Estimates, from a fitted model

ML-estimated bulk modulus B [gigapascals]
PrBrO4 (I41/amd) is 62
K1.43Na0.57MgC2O6 is 56
Al2CaNd2O7 is 170
TaAl is 180
AgTlH2 is 40
RbCd9CuAs3Cl12 is 29
Ca3TiO5 (P4/ncc) is 100
Hf3Tl is 110
Cd3Bi2Te6 is 35
CaP2HF13 is 14
ZrNb2 is 140
Ir0.25Ni0.75B is 270
Ti0.12Ni0.88 is 190
NbGeTe3 is 42
H4As4ClNO6 is 25
Li4As4BrNO6 is 37
LiErSe2 (R-3m) is 45
Ba0.06Eu0.94Si0.32Ni3 is 110
Ca0.8La0.2FeAs2 is 73
Ba5Be15Zn4Sb16 is 53
Pr0.04Nd0.96AgGe2 is 90
Ti0.94Y0.06O2 (I41/amd) is 190
LaMn0.94Ga0.06O3 is 130
Nd1.02Se0.5S0.5 is 80
Sr2LiInBi4O10 is 61
Cd3Ge2 is 57
Rh3B4 is 260
W3Al is 270
La3VCaO8 is 100
CdTe4Sb2 is 35
Sb2Cd3MnO8 is 130
HoSi0.06In0.94Au2 (Fm-3m) is 110